Q: What does ML-r²SCAN+U and HSE06 give for CaMn2I6 (P42/mnm)?
A: The highest infrared intensity among the vibrational modes is 551 km/mol.